CdSe (0001) contacted by Hf₅Ge₃ by ML-r2SCAN with HSE06 band edges (remark: this method failed a lab check) => n-type Schottky barrier height -0.56 eV